Crystal	Symmetry	Method	Formation energy [eV per atom]
Ba2Sc2Te5	Cmcm	ML-r²SCAN	-1.71
URb4O5	I4	ML-r²SCAN+U	-2.39
Fe4SbAs3	Pc	ML-r²SCAN	-0.02
TiSn2Nb8	C2/m	ML-r²SCAN	-0.10
Mo2SrK2O8	R-3m	ML-HSE06	-2.33
ThOTe	P4/nmm	ML-HSE06+D3	-2.90
Ca2Mn9O13	P-1	ML-r²SCAN+U	-2.24
SiC2	P2_1/c	ML-r²SCAN+rVV10	0.14
Co2PbBr6	C2/c	ML-r²SCAN+U	-0.75
K4Tl3BrO2F4	P4	ML-r²SCAN+rVV10	-2.04
Bi2UK2S5O2	P1	ML-r²SCAN+rVV10	-1.46
Al4RuCo3	P4/mmm	ML-r²SCAN	-0.58
Rh16Pt4CuMn	P4/mmm	ML-r²SCAN	-0.06
Hf3AgC2	P63/mmc	ML-r²SCAN	-0.73
Ce6GaS12	R-3	ML-r²SCAN	-2.04
Bi8Nb7AsS32	C2/m	ML-r²SCAN	-0.69